Hg5Cd5Se4S6 (P2), Y on Cd's site / an ML model of the study of a defect (r2SCAN, against HSE06's band edges) (remark: further charges may be stable) / defect formation energy E<sub>f</sub> (E<sub>F</sub> at midgap, most favorable chemical potentials) 0.48 eV
HgZn3O4 (Pmn21), Na on Hg's site / an ML model of the study of a defect (r2SCAN, against HSE06's band edges) (remark: further charges may be stable) / defect formation energy E<sub>f</sub> (E<sub>F</sub> at midgap, most favorable chemical potentials) 1.10 eV
O20 Sn3 Ti7 (Cmmm), Co<sub>Ti</sub> defect / an ML model of the study of a defect (r2SCAN, against HSE06's band edges) (remark: further charges may be stable) / defect formation energy E<sub>f</sub> (E<sub>F</sub> at midgap, most favorable chemical potentials) 0.78 eV
Nb2NiRuSn2 (I-42d), Sb on Sn's site, in the growth that favours it most / ML-r2SCAN with HSE06 band edges (remark: further charges may be stable) / defect formation enthalpy with the Fermi energy at midgap -0.22 eV